Crystal, Symmetry, System, Functional, Ionization potential [eV]
Sc14Ge7P2S35O3, P-1, "(11-1) surface, from the bulk band edges", ML-HSE06, 6.56
monoclinic CaBe₂Si₃N₆(105̄), #10, from the bulk band edges, ML-HSE06, 5.83
tetragonal BaGaBTe₄(110), #125, from the bulk band edges, ML-r²SCAN+rVV10, 4.02
orthorhombic Mg₂Zn₃Hg₂Bi₂O₁₀(001), #52, from the bulk band edges, ML-HSE06, 5.82